# A fitted model's guesses for materials that may not exist

When TlNdMo2O8 (space group #126) is calculated with ML-r2SCAN, the ab-plane hole mass is 2.15 m₀. When CaGa2N2 (space group #166) is calculated with ML-r2SCAN, the total magnetic moment per atom is 0.000 μB per atom. When BeHfN2 (space group #123) (at 300 K) is calculated with ML-r2SCAN, the thermal-conductivity-weighted median phonon lifetime is 10.3 ps. When ordered ThAgTe0.25S1.75 (space group #23) is calculated with ML-r2SCAN shifted to the HSE06 gap, the optical constant n at 589 nm is 3.22.